Estimated by a model fitted to DFT

Ir(100) [Fm-3m]/ScB12(100) [Fm-3m] interface
functional: estimated r²SCAN+rVV10
interface separation energy: 5.54 J/m²

Nb3Se4(10-10) [P6_3/m]/AgAlS2(101) [I-42d] interface
functional: estimated r²SCAN+rVV10
remark: this method failed a lab check: work of separation
interface separation energy: 0.92 J/m²

Ta2C(0001) [P-3m1]/Hf2Si(101) [I4/mcm] interface
functional: estimated r²SCAN+rVV10
interface separation energy: 4.28 J/m²

PtGe2(110) [Pnnm]/Cu(110) [Fm-3m] interface
functional: estimated r²SCAN+rVV10
interface separation energy: 2.5 J/m²

I4/mmm TiGa3(112) on C2/c Y2MoO6(010)
functional: estimated r²SCAN+rVV10
remark: this method failed a lab check: work of separation
interface separation energy: 1.76 J/m²

Zn(10-10) [P6_3/mmc]/Sn(100) [I4_1/amd] interface
functional: estimated r²SCAN+rVV10
interface separation energy: 0.97 J/m²

TaN(100) [Fm-3m]/BaAu2O4(101) [I4_1/a] interface
functional: estimated r²SCAN+rVV10
remark: this method failed a lab check: work of separation
interface separation energy: 1.81 J/m²

FePt(001) [P4/mmm]/HoTl(111) [Pm-3m] interface
functional: estimated r²SCAN+rVV10
interface separation energy: 3.57 J/m²

Al(100) [Fm-3m]/K2Te(111) [Fm-3m] interface
functional: estimated r²SCAN+rVV10
remark: this method failed a lab check: work of separation
interface separation energy: 0.27 J/m²

AlGa3N4(010) [Cm] [wurtzite (11-20)]/PrN(100) [Fm-3m] interface
functional: estimated r²SCAN+rVV10
interface separation energy: 2.16 J/m²

P42/mnm ZnF2(101) on R3m GeTe(11-20)
functional: estimated r²SCAN+rVV10
interface separation energy: 0.4 J/m²

Ba3TiS5(001) [I4/mcm]/CsBr(100) [Pm-3m] interface
functional: estimated r²SCAN+rVV10
interface separation energy: 0.67 J/m²

CaAg(111) [Cmcm]/RbSmO2(0001) [R-3m] interface
functional: estimated r²SCAN+rVV10
remark: this method failed a lab check: work of separation
interface separation energy: 0.26 J/m²

Fm-3m Pd(100) on Cmcm SrSn(001)
functional: estimated r²SCAN+rVV10
interface separation energy: 2.65 J/m²

ZrIr3(100) [Pm-3m]/KYS2(10-14) [R-3m] interface
functional: estimated r²SCAN+rVV10
remark: this method failed a lab check: work of separation
interface separation energy: 1.7 J/m²

Ba2Nb5O9(001) [P4/mmm]/Ba3P4(100) [Fdd2] interface
functional: estimated r²SCAN+rVV10
remark: this method failed a lab check: work of separation
interface separation energy: 0.93 J/m²

Mo2N(101) [I4_1/amd]/TiRe(100) [Pm-3m] interface
functional: estimated r²SCAN+rVV10
interface separation energy: 6.46 J/m²

Nb4AlC3(0001) [P6_3/mmc]/ZrB2(10-11) [P6/mmm] interface
functional: estimated r²SCAN+rVV10
interface separation energy: 4.18 J/m²

SrNbO3(100) [Pnma]/MnGa(001) [P4/mmm] interface
functional: estimated r²SCAN+rVV10
interface separation energy: 2.37 J/m²

MgS(100) [Fm-3m]/ScN(100) [Fm-3m] interface
functional: estimated r²SCAN+rVV10
interface separation energy: 0.51 J/m²

ZrC(100) [Fm-3m]/Zr9S2(001) [I4_1/amd] interface
functional: estimated r²SCAN+rVV10
interface separation energy: 2.76 J/m²

Nb(110) [Im-3m]/MgGeAs2(001) [I-42d] interface
functional: estimated r²SCAN+rVV10
remark: this method failed a lab check: work of separation
interface separation energy: 2.8 J/m²

Ta(110) [Im-3m]/RbCl(110) [Fm-3m] interface
functional: estimated r²SCAN+rVV10
remark: this method failed a lab check: work of separation
interface separation energy: 0.48 J/m²

Hf(10-11) [P6_3/mmc]/GaP(110) [F-43m] interface
functional: estimated r²SCAN+rVV10
remark: this method failed a lab check: work of separation
interface separation energy: 2.88 J/m²

Na3P(10-10) [P6_3/mmc]/CsS(010) [Immm] interface
functional: estimated r²SCAN+rVV10
interface separation energy: 0.34 J/m²

NiAs(10-10) [P6_3/mmc]/Ti5Se4(110) [I4/m] interface
functional: estimated r²SCAN+rVV10
interface separation energy: 0.9 J/m²

Fm-3m Co(111) on I4/mmm Mn2Au(103)
functional: estimated r²SCAN+rVV10
interface separation energy: 3.72 J/m²

P6/mmm ZrB2(11-20) on I4/mmm In(001)
functional: estimated r²SCAN+rVV10
interface separation energy: 2.02 J/m²

Ti3Ge(101) [I-4]/CuTe(001) [Pmmn] interface
functional: estimated r²SCAN+rVV10
interface separation energy: 1.85 J/m²

P21/c Ba2Bi2O5(10-1) on Fm-3m PbSe(111)
functional: estimated r²SCAN+rVV10
interface separation energy: 0.71 J/m²

I4/mcm Ba3SiO5(001) on I222 Ag2BaSnSe4(001)
functional: estimated r²SCAN+rVV10
interface separation energy: 0.92 J/m²

TiO(201) [C2/m]/InGaSb2(100) [P-4m2] [zincblende (110)] interface
functional: estimated r²SCAN+rVV10
remark: this method failed a lab check: work of separation
interface separation energy: 1.58 J/m²